compound	functional	remark	reversible work per unit area to separate the interface into two free surfaces [J/m^2]
Mo(110) on a ZrC(001) substrate	ML-r2SCAN+rVV10	this method failed a lab check	3.44